ML estimates for known or invented materials (not simulated directly):

[ML-DFT-r2SCAN] cubic Pt (platinum) (Fm-3m), single antimony impurity atom: heat of solution from its element = -0.57 eV
[ML-r2SCAN with HSE06 band edges] triclinic Mg4HfN4 (P-1), lithium at the magnesium position (Li_Mg), under the most favorable growth conditions for the defect (remark: further charges may be stable): formation energy with Fermi level in mid gap = 1.27 eV
[ML-r2SCAN+rVV10] non-crystalline Nb2O5-B2O3-MgO-TiO2 (molar ratio 53.7:11.6:19.8:14.9) (remark: a learned potential made the glass): formation energy = -2.85 eV/atom
[ML-DFT-r2SCAN] trigonal Ba2MgAsN(10-10) slab (P31m): ionization energy = 2.41 eV
[ML-DFT-r2SCAN] orthorhombic YRh3Ni2 (Imma): phonon-limited resistivity at 300 K = 25.8 μΩ cm
[ML-DFT-r2SCAN] a-ZrO2 with a Fe3Al metal gate (remark: a learned potential made the glass): unrelaxed work of separation = 2.31 J/m²
[ML-r2SCAN+U+rVV10] orthorhombic Li2CuVO4 (Pmn21): energy of formation = -2.08 eV/atom
[ML-DFT-r2SCAN] DyNi4P2 (P42/mnm): plasma frequency = 2.90 eV
[ML-DFT-HSE06] trigonal Mg2CaI6 (P-31m): predicted band gap = 4.46 eV
[ML-DFT-HSE06] monoclinic HoTaO4 (holmium tantalate) (C2/c), zirconium at the holmium position (Zr_Ho) (remark: further charges may be stable; 4f levels left out): transition level above valence band (0/-1) = 5.44 eV
[ML-RPBE] SrCdZn3Se5 (P213), (100) surface: adsorption energy of OH by RPBE = 0.82 eV
[ML-r2SCAN+rVV10] monoclinic ScIn5S4 (P2/m): plasma frequency = 2.41 eV
[ML-r2SCAN+rVV10] HfC(100) [Fm-3m] covered by W5Si3(110) [I4/mcm], coincidence cell 2 (remark: this method failed a lab check): work of separation = 3.31 J/m²
[ML-r2SCAN+U] triclinic Ca16V15MoO48(011) slab (P-1), from the bulk band edges: ionization energy = 4.28 eV
[ML-r2SCAN+rVV10] C18H20N2O6S2 (C2): hole mass = 9.0 m_e
[ML-r2SCAN+rVV10] GeF4 in bilayer form (remark: this method failed a lab check): work of separation = 0.318 J/m²
[ML-DFT-r2SCAN] Ca2Sn3O8 (P63mc): shear modulus = 37.6 GPa
[ML-DFT-r2SCAN] RuSb/3C-SiC(110) Schottky junction: interface energy = 1.79 J/m²
[ML-DFT-r2SCAN] trigonal Cs3GdV2O8(10-11) slab (P-3m1): surface energy = 0.42 J/m2
[ML-DFT-r2SCAN] cubic ordered K0.5Na0.5TaO3 (Fm-3m): shear modulus = 131 GPa
[ML-DFT-r2SCAN] tetragonal CaLa3Pd12 (P4/mmm): shear modulus = 43.5 GPa
[ML-DFT-r2SCAN] tetragonal ordered BaAu2Ge1.5Sn0.5 (P-4m2): plasma frequency = 4.56 eV
[ML-RPBE] orthorhombic Ba2Pd4Sb3(021) slab (Cmce): adsorption energy of CO by RPBE = -0.99 eV
[ML-r2SCAN+rVV10] orthorhombic Ag3InBi2 (Cmcm): bulk modulus = 69 GPa